Crystal & Space group & Theory & Result \\
\hline
SnTi$_{2}$(010) slab & C2/m & ML-DFT (r2SCAN) & surface energy 1.4 J/m2 \\
Bi$_{4}$Al$_{4}$Y$_{5}$La$_{5}$ & Cmce & ML-DFT (r2SCAN) & shear modulus 32 GPa \\